crystal	space group	system	functional	migration barrier [eV]
Zr₄NiP₄Pt₃	C2/m	Ni diffusion via vacancies, path: the easiest	ML-r2SCAN on a learned potential's paths	2.27
Al₂Se₃ (aluminum selenide)	P6₁	migration of the Se interstitial, path: the easiest	ML-HSE06 on a learned potential's paths	0.41